Please note that all values here are machine-learned estimates of the indicated method's results, not actual calculations or measurements. Some random noise has been added.

Note on a complex of a vacancy left by a missing B atom and the Al_B substitutional defect at nearest-neighbour separation in bulk hexagonal BN: pair binding strength (energy by which the neutral pair lies below its separate neutral constituents) with ML-predicted HSE06 is about 2.9 eV.
Entry for interstitial Au and one C atom in place of a host O atom on neighbouring sites in SiO2 (P3221): ML-predicted HSE06 binding energy (energy released when two neutral defects form a neutral pair) = 3.10 eV.
With ML-predicted HSE06, the binding energy (drop in energy from two distant neutral defects to one neutral pair) for the nearest-neighbour pair of the H_i defect and the Br-on-O substitution in MgO is 0.4 eV.
Based on ML-predicted HSE06, the neutral complex binding energy for Au on the Ca sublattice and As on the Ca sublattice side by side in CaF2 (Fm-3m) is estimated at about 5.9 eV.
In ML-predicted HSE06, the binding energy associated with the Sr vacancy in SrTiO3 after capturing the Ni interstitial (remark: all defects neutral) is 4.71 eV.
ML-predicted HSE06 binding energy (cost of moving the two defects far apart, all species neutral) for a defect pair in La2O3 with a single O interstitial next to one Hf atom in an interstitial position: 4.6 eV.
